Output of a DFT surrogate for known or invented materials (not calculations)

- gallium(III) arsenide (GaAs) (space group F4̄3m), substitutional vanadium impurity at the gallium site: ML-HSE06 hybrid DFT (remark: further charges may be stable) (+1/0) donor level above the valence band 0.01 eV
- B1 cadmium(II) oxide, point defect Hᵢ: ML-r²SCAN with HSE06 band edges (remark: further charges may be stable) (+1/0) donor level above the valence band 0.93 eV